crystal & symmetry & system & functional & surface energy γ [J/m^2] \\
\hline
(001)-oriented In6Nb24BaB24 surface & P-42m & - & ML-r2SCAN meta-GGA & 0.35 \\
Ag3Sb4Tm8 & R-3m & (01-12) surface & ML-r2SCAN+rVV10 & 1.10 \\
(111)-oriented In3Zr10Sb3 surface & Fmm2 & - & ML-r2SCAN meta-GGA & 1.57 \\
(211)-oriented Fe6Si2N surface & I4/mmm & - & ML-DFT (PBEsol) & 2.36 \\